Ru(11-20) contact to single-layer Bi2Te3 by ML-r²SCAN+rVV10 → unrelaxed work of separation W_sep 4.07 J m⁻²
monolayer GaSe on Ni(100) by ML-r²SCAN+rVV10 → unrelaxed work of separation W_sep 1.13 J m⁻²